Estimates for ideal, clean interfaces

| Compound | Theory | Remark | Ideal work of separation [J m-2] |
|---|---|---|---|
| Ibam Ba2ZnSb2 (010) covered by P-62m Pt2Ge (10-10) | estimated r²SCAN+rVV10 | this method failed a lab check: work of separation | 1.7 |
| Pnma Pd3B (001) covered by R-3c LaCuO3 (11-20) | estimated r²SCAN+rVV10 | - | 2.49 |